{"formula": "C6H8CuAtN2", "sg": "P21/c, No. 14", "xc": "ML-r²SCAN+rVV10 shifted to the HSE06 gap", "birefringence (λ = 589 nm)": 0.34}
{"formula": "TlNbSeS", "sg": "P63mc, No. 186", "xc": "ML-r²SCAN shifted to the HSE06 gap", "birefringence (λ = 589 nm)": 0.61}